# Values estimated by a neural network for real and hypothetical materials

Bi₂Ca₄O₉ (101̄2) [#165]; ML-r²SCAN; VBM depth below vacuum 5.21 eV
PSN9 [P21/c], (100) surface; ML-r2SCAN+rVV10; VBM depth below vacuum 7.20 eV
Na₃Ce₂YSe₆ (111) [#12]; ML-r2SCAN+rVV10; VBM depth below vacuum 3.33 eV
La₂Co₂O₃Se₂ (001) [#139]; ML-r²SCAN; VBM depth below vacuum 5.58 eV
ScSb₃Te₆ (123̄2) [#164]; ML-r2SCAN+rVV10; VBM depth below vacuum 5.02 eV
brownmillerite Ba₂In₂O₅ (010); ML-r2SCAN+rVV10; VBM depth below vacuum 5.56 eV
La₂(SeS₄)₃ (100) [#60]; ML-r²SCAN; VBM depth below vacuum 6.08 eV
Al₆In₂SbAsN₁₀ (102̄) [#4]; ML-r²SCAN; VBM depth below vacuum 4.90 eV
Rb₄Ge(P₂S₆)₂ (311̄) [#15]; ML-r2SCAN+rVV10; VBM depth below vacuum 5.36 eV
SrCeCu₂O₄ (001) [#12]; ML-r2SCAN+U+rVV10; VBM depth below vacuum 4.14 eV
KVN₂ (101) [#122]; ML-r2SCAN+rVV10; VBM depth below vacuum 3.14 eV
C₄H₆O₄Zn (111̄) [#14]; ML-r²SCAN; VBM depth below vacuum 6.63 eV